ML estimates for known or invented materials

Q: What does ML-DFT (r2SCAN) give for BaBeO2 [I-42d] (at 300 K)?
A: The median relaxation time of heat-carrying phonons is 6.0 ps.

Task: estimate the ML-r2SCAN+rVV10 shifted to the HSE06 gap result for Pa2SnS7O2 [Ibam].
Answer: optical absorption edge at 1 μm⁻¹ (direct transitions only) 1.84 eV

Task: estimate the ML-HSE06 + SOC result for a Mg0.6875Cd0.3125S/GaAs heterostructure on a (001) GaAs substrate.
Answer: estimated bandgap of Cd0.3125Mg0.6875S 3.53 eV

Q: What does ML-DFT (r2SCAN) give for Mn2Zn [I4/mcm]?
A: The elastic stiffness C33 is 146 GPa.